Surrogate-model predictions

Within estimated r²SCAN+rVV10, Immm Nb3B4 (001) on a Pm-3n V3Sn (100) substrate is found to have an ideal work of separation of 4.46 J m-2.
Within estimated r²SCAN+rVV10, P-6m2 MoC(10-10) on Cmcm SnSe(010) (remark: this method failed a lab check: work of separation) is found to have an ideal work of separation of 0.93 J m-2.
Within estimated r²SCAN+rVV10, Fm-3m ZrN(100) on Pm-3m BaZrO3(100) (remark: this method failed a lab check: work of separation) is found to have an ideal work of separation of 1.44 J m-2.
P-4m2 InGaAs2 (001) [zincblende (100)] on a Fm-3m Mg2Sn (111) substrate was studied in estimated r²SCAN+rVV10, where its ideal work of separation equals 1.02 J m-2.
C2/c Ta6S (001) on a Pnnm FeAs2 (010) substrate was studied in estimated r²SCAN+rVV10 (remark: this method failed a lab check: work of separation), where its ideal work of separation equals 3.23 J m-2.
Fm-3m TaN (100) on a Cmcm Zr3AlN (010) substrate was studied in estimated r²SCAN+rVV10, where its ideal work of separation equals 3.4 J m-2.
Within estimated r²SCAN+rVV10, P6/mmm TiB2(10-11) on Cmcm HfTe5(010) is found to have an ideal work of separation of 0.77 J m-2.
Within estimated r²SCAN+rVV10, I4_1md TaP (103) on a Pbam Y4C5 (010) substrate is found to have an ideal work of separation of 2.37 J m-2.